These calculated values have been blurred a little, so none is exact

| compound | symmetry | case | functional | E_mig for 3D diffusion [eV] |
|---|---|---|---|---|
| InP | F-43m | Ti migration by the interstitial mechanism, zinc-blende, charge +2, unpaired electrons: 2 | approximate HSE06 | 1.08 |
| SiC | F-43m | Au migration by the interstitial mechanism, 3C, charge +1 | approximate HSE06 | 2.02 |